# Surrogate-model predictions for real and hypothetical materials

When Fe₅MnIr₂ (I4/mmm, tetragonal) is calculated with ML-DFT-r2SCAN, the highest plasma frequency ωp in any direction is 4.17 eV.

When In₃Ga₁₆CuSnAu₃ (C2/m, monoclinic) is calculated with ML-DFT-r2SCAN, the highest plasma frequency ωp in any direction is 6.11 eV.

When Zr6Ge2Si (P-62m) is calculated with ML-DFT-r2SCAN, the highest plasma frequency ωp in any direction is 4.04 eV.

When Zr₅PdAl₂ (I4/mmm, tetragonal) is calculated with ML-DFT-r2SCAN, the highest plasma frequency ωp in any direction is 3.44 eV.

When Fe3Ru3Cu2 (Cmmm) is calculated with ML-DFT-r2SCAN, the highest plasma frequency ωp in any direction is 4.37 eV.

We ran ML-DFT-r2SCAN on NiAuAl (P-62m, hexagonal) and found that its highest plasma frequency ωp in any direction is 5.31 eV.

When NbMo₂Ca₆ (C2/m, monoclinic) is calculated with ML-DFT-r2SCAN, the highest plasma frequency ωp in any direction is 2.63 eV.

We ran ML-DFT-r2SCAN on ScZn₂Si₃Pt (P4/mmm, tetragonal) and found that its highest plasma frequency ωp in any direction is 4.61 eV.